hexagonal In5Sr [P6/mmm, no. 191] was studied in ML-DFT-r2SCAN, where its intrinsic resistivity at 300 K equals 36.3 micro-ohm cm.
tetragonal BCo5Ni4 [P4/m, no. 83] was studied in ML-DFT-r2SCAN, where its intrinsic resistivity at 300 K equals 11.9 micro-ohm cm.
rhombohedral CaGeSi [R-3m, no. 166] was studied in ML-DFT-r2SCAN, where its intrinsic resistivity at 300 K equals 41.7 micro-ohm cm.
IrB2 [P6/mmm] was studied in ML-DFT-r2SCAN, where its intrinsic resistivity at 300 K equals 16.2 micro-ohm cm.
Within ML-DFT-PBEsol, tetragonal Au4GeMn [I4/mmm, no. 139] is found to have an intrinsic resistivity at 300 K of 17.8 micro-ohm cm.
Within ML-DFT-r2SCAN, orthorhombic AuHgPd4Y [Cmmm, no. 65] is found to have an intrinsic resistivity at 300 K of 9.3 micro-ohm cm.
cubic GaSe8Ta4 [F-43m, no. 216] was studied in ML-DFT-r2SCAN, where its intrinsic resistivity at 300 K equals 215 micro-ohm cm.
Within ML-PBEsol + spin-orbit coupling, rhombohedral Al3C2 [R-3m, no. 166] is found to have an intrinsic resistivity at 300 K of 17.1 micro-ohm cm.
tetragonal Ca3La4Sc8Y3 [P4/mmm, no. 123] was studied in ML-DFT-r2SCAN, where its intrinsic resistivity at 300 K equals 143 micro-ohm cm.
Within ML-DFT-r2SCAN, hexagonal Al21Mg3Ni16Ta8 [P-6m2, no. 187] is found to have an intrinsic resistivity at 300 K of 48 micro-ohm cm.
orthorhombic CuFe3Ti4 [Ccc2, no. 37] was studied in ML-PBEsol + spin-orbit coupling, where its intrinsic resistivity at 300 K equals 31.2 micro-ohm cm.
Within ML-DFT-r2SCAN, hexagonal CuHo2Si3 [P63/mmc, no. 194] is found to have an intrinsic resistivity at 300 K of 28.7 micro-ohm cm.